Calculated results with some random noise added

approximate HSE06 gives a vacancy of Sb next to interstitial H in zinc-blende GaSb (remark: v_Sb–H_i can rearrange into a lower defect) a E(+2/0) − E_VBM of 0.31 eV.
approximate HSE06 gives the B_Al-V_Al pair in wurtzite AlN in P63mc (remark: B_Al–v_Al(+3) can rearrange into a lower defect; the host may rearrange around B_Al–v_Al(+3); B_Al–v_Al can rearrange into a lower defect) a +3/+1 level relative to the VBM of 0.22 eV.
approximate HSE06 predicts that the Te_As-V_As pair in cubic AlAs (remark: Te_As–v_As can rearrange into a lower defect) has a position of the +2/0 level above the VBM of 0.73 eV.
approximate HSE06 predicts that interstitial F in monoclinic ZrO2 (remark: F_i(+1) can rearrange into a lower defect; the host may rearrange around F_i(0); F_i can rearrange into a lower defect) has a location of ε(+1/0) above the valence band edge of 0.87 eV.
approximate HSE06 predicts that the Ta_Hf-H_i complex in Hf0.5Zr0.5O2 in hafnia's polar orthorhombic form, with Hf and Zr in alternate (001) planes has a transition level above valence band (-1/-2) of 4.92 eV.
approximate HSE06 gives the S_N substitutional defect and a single C atom replacing B side by side in c-BN (remark: C_B–S_N(0) can rearrange into a lower defect; C_B–S_N can rearrange into a lower defect) a transition level above valence band (+1/0) of 3.81 eV.
approximate HSE06 gives an extra, interstitial H atom in beta-Ga2O3 in C2/m (remark: at or just beyond a band edge in HSE06) a transition level above valence band (+1/-1) of 5.13 eV.
approximate HSE06 gives Si occupying one C site paired with a vacancy left by a missing C atom at nearest-neighbour distance in C in Fd-3m a E(-1/-2) − E_VBM of 1.99 eV.
approximate HSE06 predicts that a complex of an aluminum atom occupying a magnesium site and a Sc_Mg substitution in rock-salt MgO (remark: at or just beyond a band edge in HSE06) has a +1/0 ionization level above the VBM of 6.42 eV.
approximate HSE06 gives a nearest-neighbor pair of an extra, interstitial H atom and substitutional Sn on the Hf sublattice in monoclinic HfO2 a thermodynamic -1/-3 level above the valence band of 4.35 eV.
approximate HSE06 predicts that La in place of one Zr atom in zircon-type ZrSiO4 has a ε(0/-1) referenced to the valence band edge of 0.82 eV.
approximate HSE06 gives a nearest-neighbor pair of a V_O vacancy and Li substituting for Zn in InGaZnO4 in P2/m (an ordered alloy) a (+1/-1) level measured from the valence band maximum of 2.98 eV.
approximate HSE06 gives an empty Si lattice site as a nearest neighbour of substitutional S on the C site in 4H-SiC (remark: S_C–v_Si can rearrange into a lower defect) a -1/-2 thermodynamic level (from VBM) of 2.25 eV.
approximate HSE06 predicts that a nearest-neighbor pair of a vacant Al site and Y replacing an Al atom in α-Al2O3 in R-3c (remark: Y_Al–v_Al can rearrange into a lower defect) has a E(0/-1) − E_VBM of 1 eV.
approximate HSE06 gives the As-on-Si substitution as a nearest neighbour of the Ga-on-Si substitution in low quartz (SiO2) a E(+1/0) − E_VBM of 0.94 eV.
approximate HSE06 predicts that a vacancy on the N site in β-Si3N4 has a +3/+1 level, VBM-referenced of 0.71 eV.